1. Sc4CoIr2 [R-3m]: ML-r2SCAN energy span of the magnon dispersion 90 meV
2. KBiSn<sub>2</sub>Se<sub>4</sub> [P2/m, #10]: ML-HSE06 estimated E<sub>gap</sub> with SO coupling 0.11 eV
3. CaInPO [P63mc]: ML-r2SCAN universal anisotropy 0.285
4. Al<sub>6</sub>In<sub>5</sub>C<sub>6</sub>N<sub>3</sub> [C222, #21]: ML-r2SCAN VB1–VB2 splitting 0.028 eV
5. Sr5Se4Te [Immm]: ML-r²SCAN+rVV10 constant-volume specific heat capacity at 298 K 0.276 J g⁻¹ K⁻¹
6. Bi<sub>2</sub>MnF<sub>8</sub> [C2/m, #12]: ML-r2SCAN net magnetization 0.000 Bohr magnetons per atom
7. AlB<sub>2</sub>(10-12) (P6/mmm)/Sc<sub>2</sub>O<sub>2</sub>S(0001) (P6<sub>3</sub>/mmc) interface: ML-r²SCAN+rVV10 shortest distance across the interface 1.68 Å
8. KLaSiS<sub>4</sub> [P2<sub>1</sub>, #4]: ML-r²SCAN shifted to the HSE06 gap refractive index at a wavelength of 589 nm 2.23
9. Gd3CoO6 [Cmc21]: ML-r2SCAN splitting between the lowest CB and the next like-spin CB 0.01 eV
10. Zn<sub>3</sub>InAlN<sub>4</sub> [Cmmm, #65]: ML-r²SCAN + spin-orbit coupling spin-splitting coefficient α for conduction electrons 0.0000 eV Å
11. Zn<sub>2</sub>GaV [Cmcm, #63]: ML-r2SCAN average imaginary part of the interband relative permittivity (800–2500 nm) 27.5
12. LiLa<sub>3</sub>Mn<sub>2</sub>O<sub>9</sub> [P-3m1, #164]: ML-r²SCAN+U shifted to the HSE06 gap photon energy at which the direct absorption coefficient reaches 1 μm⁻¹ 3.98 eV